Predictions of a model fitted to DFT for real and hypothetical materials (not first-principles results).

Crystal, Space group, Case, Functional, Result
As₂TeS₂, "Pnn2, no. 34", -, ML-r2SCAN + spin-orbit coupling, SOC-induced conduction-band spin splitting 29.9 meV
Ni₃S₂O₆Cl₂, "C2/m, no. 12", -, ML-r2SCAN+rVV10 shifted to the HSE06 gap, α_dir(589 nm) 0.0 per μm
YbAuPd, Imm2, -, ML-r²SCAN, reflectivity (633 nm) 56.1 %
InRu₅U₂, "P4/nmm, no. 129", -, ML-r²SCAN, visible transmittance T_vis at a film thickness of 10 nm 14.5 %
SnCu₃P₇, "P2₁/m, no. 11", -, ML-r²SCAN, polaron effective mass m_p* (holes) 0.49 m_e
Sn₂Al₄Y₃, "C2/m, no. 12", -, ML-r²SCAN, best-axis ρλ 21.4 ×10⁻¹⁶ Ω m²
Sn₂Zn₂K₃Rb, "Pm, no. 6", -, ML-HSE06, predicted band gap in the presence of spin-orbit coupling 0.75 eV
PtAuF5, P-1, -, ML-r²SCAN, ρ 7.83 g/cm³
IrNbBiO₆, "C2/m, no. 12", -, ML-r²SCAN, mean-field estimate of the ordering temperature 124 K
EuI₂, "P3̄m1, no. 164", temperature: 300 K, ML-r2SCAN+rVV10, median mean free path of heat-carrying phonons 15.8 nm
Cu₃TaTh₃HfS₃N₆, "R3̄m, no. 166", -, ML-r2SCAN+rVV10, predicted band gap in the presence of spin-orbit coupling 0.76 eV
Cu₄Pt₃Y₂, "C2/m, no. 12", -, ML-r²SCAN, reflectivity (633 nm) 53.7 %
ZnIr₂Hf₂, "P4/mbm, no. 127", -, ML-r²SCAN, ε_2 at 633 nm 16.4
K6Mg4ZnSi3Ge, P222, -, ML-r²SCAN, density-of-states mass m_d* for holes 2.12 m_e
Ag₂SrS₂, "I4/mmm, no. 139", -, ML-r²SCAN, high-frequency edge of the phonon DOS 295 cm-1
Ca₃Y₁₄Al₂Si₂Ru₆, "Cmcm, no. 63", -, ML-r²SCAN, L* (CIELAB colour) 76.0
LiRhZrSn2Ta2O13, P21, -, ML-HSE06, predicted E_g (direct) 3.58 eV
Nb (110) (Im3̄m) deposited on Rb₂O (110) (Fm3̄m), -, -, ML-r2SCAN+rVV10, interface dipole potential 4.09 eV
TiNb2VTe8, R3m, -, ML-r²SCAN, abs(P(E_F)) 16.7 %
OsNpCsO₆, "Imma, no. 74", -, ML-r2SCANh, predicted E_g (direct) 0.95 eV
ScLiBaTe₃, "P2₁/m, no. 11", -, ML-r2SCAN+rVV10, lattice vibrational free energy at 600 K -200 meV/atom
Cu3Sb, P63/mmc, -, ML-r²SCAN, Young modulus 74 GPa
LuRbCs₂F₆, "Fm3̄m, no. 225", temperature: 300 K, ML-r²SCAN, thermal diffusivity due to phonons 0.44 mm²/s
Bi₂Mg₄NaP, "P4/mmm, no. 123", -, ML-r2SCAN+rVV10, crystal binding energy relative to isolated atoms 2.62 eV atom⁻¹